Machine-learning estimates for possibly hypothetical materials:

| compound | symmetry | system | method | surface energy [J/m2] |
|---|---|---|---|---|
| SrIn2GeO6 | I41/acd | (112) surface | ML-r2SCAN meta-GGA | 1.17 |
| BiCuI4 | C2/m, #12 | (110) face | ML-r2SCAN+D4 | 0.14 |